{"formula": "a-GePTeSe (atomic ratio Ge:P:Te:Se = 33:9:19:39)", "xc": "ML-r2SCAN+rVV10", "remark": "a learned potential made the glass", "density [g/cm³]": 4.57}
{"formula": "1L PtSe2/TiN(100) interface", "xc": "ML-r2SCAN+rVV10", "unrelaxed work of separation [J/m²]": 1.02}
{"formula": "CsInGe2Te6", "sg": "P-31m", "xc": "ML-r2SCAN+rVV10", "predicted band gap [eV]": 0.75}
{"formula": "GaP–Si1−xGex (x = 0.96875) heterointerface, strained to GaAs (001)", "xc": "ML-HSE06 with spin–orbit coupling", "remark": "this method failed a lab check", "hole barrier from the first layer into the second [eV]": -0.82}
{"formula": "amorphous Si77Li12B11 oxide", "xc": "ML-r2SCAN+rVV10", "remark": "a learned potential made the glass", "Young's modulus [GPa]": 61}
{"formula": "aluminum nitride (Al3N2)", "sg": "R-3m, rhombohedral", "xc": "ML-r2SCAN meta-GGA", "formation energy [eV/atom]": -0.99}
{"formula": "BaTlScSe2S", "sg": "Cmcm", "xc": "ML-HSE06 hybrid DFT", "electronic permittivity": 6.99}
{"formula": "strontium manganese oxide (SrMn4O8)", "sg": "R-3m, rhombohedral", "xc": "ML-r2SCAN+U", "plasma frequency [eV]": 1.45}